Predictions of a model fitted to DFT for real and hypothetical materials (not calculations).

- monolayer PdS2 on HfSiS: ML-r2SCAN+rVV10 unrelaxed work of separation 0.29 J/m²
- monolayer BiOCl contacted by TiS2: ML-r2SCAN+rVV10 unrelaxed work of separation 0.22 J/m²
- monolayer α-In2Se3 (tetrahedral In down) contacted by graphite: ML-r2SCAN+rVV10 unrelaxed work of separation 0.27 J/m²
- monolayer ZrSe2 contacted by VN (100): ML-r2SCAN+rVV10 unrelaxed work of separation 0.73 J/m²
- monolayer Bi2Se3 contacted by PdTe2: ML-r2SCAN+rVV10 unrelaxed work of separation 0.30 J/m²
- monolayer WSSe (S side down) on Cu(110): ML-r2SCAN+rVV10 unrelaxed work of separation 1.00 J/m²
- monolayer PdSe2 contacted by Cu (111): ML-r2SCAN+rVV10 unrelaxed work of separation 1.87 J/m²
- monolayer PdS2 contacted by Au (110): ML-r2SCAN+rVV10 unrelaxed work of separation 0.85 J/m²
- monolayer ZrS2 on In(101): ML-r2SCAN+rVV10 unrelaxed work of separation 0.57 J/m²
- monolayer α-In2Se3 (tetrahedral In down) contacted by NbN (100): ML-r2SCAN+rVV10 unrelaxed work of separation 1.47 J/m²
- monolayer GaS contacted by Rh (111): ML-r2SCAN+rVV10 unrelaxed work of separation 1.23 J/m²
- monolayer phosphorene on Nb(110): ML-r2SCAN+rVV10 unrelaxed work of separation 5.18 J/m²
- monolayer BiOBr contacted by NiTe2: ML-r2SCAN+rVV10 unrelaxed work of separation 0.24 J/m²
- monolayer BiOBr contacted by RhTe2: ML-r2SCAN+rVV10 unrelaxed work of separation 0.23 J/m²
- monolayer ZrSe2 contacted by Ag (110): ML-r2SCAN+rVV10 unrelaxed work of separation 0.89 J/m²
- monolayer MoTe2 contacted by 1T-TaSe2: ML-r2SCAN+rVV10 unrelaxed work of separation 0.33 J/m²
- monolayer Sb2Te3 contacted by Ag (100): ML-r2SCAN+rVV10 unrelaxed work of separation 0.85 J/m²
- monolayer ZrS2 contacted by As (01-12): ML-r2SCAN+rVV10 unrelaxed work of separation 0.36 J/m²
- monolayer GeSe contacted by Cu (111): ML-r2SCAN+rVV10 unrelaxed work of separation 1.21 J/m²
- monolayer α-In2Se3 (tetrahedral In down) contacted by Au (110): ML-r2SCAN+rVV10 unrelaxed work of separation 0.63 J/m²
- monolayer GeSe contacted by NiAl (110): ML-r2SCAN+rVV10 unrelaxed work of separation 1.50 J/m²
- monolayer ZrSe2 contacted by Tl (10-10): ML-r2SCAN+rVV10 unrelaxed work of separation 0.54 J/m²
- monolayer PtS2 contacted by Zn (10-10): ML-r2SCAN+rVV10 unrelaxed work of separation 0.51 J/m²
- monolayer α-In2Se3 (octahedral In down) contacted by RuO2 (110): ML-r2SCAN+rVV10 unrelaxed work of separation 0.48 J/m²